Machine-learning estimates, not calculations

We ran ML-estimated r2SCAN+rVV10 on rock-salt nickel oxide (100)/monoclinic magnesium metagermanate (110) and found that its work of separation (WoS) is 1.01 J/m2.